According to ML-r2SCAN+rVV10 with HSE06 band edges, a HfTe2 contact to 1L WS2 (remark: this method failed a lab check) has an n-type Schottky barrier of 1.06 eV.
According to ML-r2SCAN+rVV10, a Cu3Au(111) contact to 1L MoSSe (S side down) has a work per unit area to rigidly separate the interface of 0.85 J/m2.
At the ML-r2SCAN with HSE06's shift level, a-NbInOx (Nb:In = 82:18) (remark: a learned potential made the glass; this method failed a lab check) shows a predicted optical band gap E_g from the Tauc plot of 4.15 eV.
According to ML-r2SCAN+rVV10 with HSE06 band edges, a hexagonal Zr(0001)/rhombohedral NaHoS2(0001) stack (remark: this method failed a lab check; 4f levels left out) has an n-type Schottky barrier of 1.75 eV.
At the ML-HSE06+SOC level, Si0.40625Ge0.53125Sn0.0625/Si1−xGex (x = 0.125) grown on InP(001) (remark: this method failed a lab check) shows a barrier height for holes going from Si0.40625Ge0.53125Sn0.0625 to Si0.875Ge0.125 of 0.24 eV.
At the ML-HSE06 level, the point defect Zn_{Se} in monoclinic indium monoselenide (InSe) (space group C2/m) (remark: further charges may be stable) shows a donor level (1+/0) above E_v of 0.92 eV.
At the ML-HSE06+SOC level, In0.5Al0.1875Ga0.3125As/CdxMg1−xSe (x = 0.375) grown on InP(001) (remark: this method failed a lab check) shows a barrier height for holes going from In0.5Al0.1875Ga0.3125As to Cd0.375Mg0.625Se of 1.26 eV.
At the ML-r2SCAN+rVV10 level, rhombohedral Zn2Sr2BaSi2 (space group R-3m) shows a formation energy from the elements of -0.42 eV per atom.
At the ML-r²SCAN level, the (117) surface of Mo5Ga3 (space group Fmmm) shows a work function Φ of 4.56 eV.
At the ML-r²SCAN level, YWRh6 (space group P-6m2) shows a ħω_p of 4.59 eV.
According to ML-r²SCAN, rhombohedral Mg4TeSe3 (space group R-3m) has an ion-clamped dielectric constant of 6.35.
At the ML-r2SCAN+rVV10 level, tetragonal BiAu2Sr2 (space group P4/mbm) shows a G-modulus of 21.3 GPa.
According to ML-r2SCAN+rVV10 with HSE06 band edges, the point defect Sb_{S} in monoclinic CoBaTeS (space group Cc) (at the defect's most favorable μ limit) (remark: further charges may be stable) has a defect formation energy E^f for a mid-gap Fermi level of 1.38 eV.
According to ML-HSE06, the neutral point defect V_{O} in rhombohedral Ga2SrAs2O7 (space group R32) (O-rich chemical potentials) has an E_f of 3.59 eV.
According to ML-r2SCAN+rVV10, YBr3 in bilayer form (remark: this method failed a lab check) has a work of separation W_sep of 0.160 J/m2.
At the ML-r2SCAN+rVV10 level, KHgBr2Cl (space group P21/m) shows an electron effective mass of 0.53 m0.